Estimates, from a fitted model

# ML-estimated bulk modulus [GPa]; ML-estimated enthalpy of formation ΔH_f [eV/atom]
CuSiF6 26.5 -2.85
Sn0.81Si0.19O2 214 -2.15
cubic Zn0.986Te0.755Sb0.2564Se0.0026 (#216) 51 -0.48
GaSe2 29.6 -0.61
SrCu3Sn4O12 196 -1.78
PtN 228 0.35
NaTl(SO4)2 35.9 -1.49
Dy2Te2O7 89 -2.46
Ti0.9Ta0.1 107 -0.01
Ca2AlTaO6 181 -3.44
SnO0.5S1.5 35.0 -0.79
Al2.01SnO4.43F1.1H0.9 113 -2.72
hexagonal MoC4 (#194) 300 -0.01
CoFe2 171 -0.08
K2MnP2 26.7 -0.56
Se8O 14.5 -0.08
Ca(Mo3S4)2 85 -0.95
MnBSe3 43.7 -0.52
Al2Hg3O6 104 -1.80
Cd0.19Mn0.81Cr2O4 201 -2.30
Im-3m ZrNbMnBe 137 -0.15
RbSrV3O9 43.5 -2.60
YbMn12 107 -0.06
Ba3Na2MnH4O7 48.8 -2.03